Task: estimate the ML-r²SCAN with hybrid band edges result for amorphous Ti0.6Hf0.4O2 on monolayer MoS2 (remark: a learned potential made the glass; this method failed a lab check).
Answer: electron barrier height 0.94 eV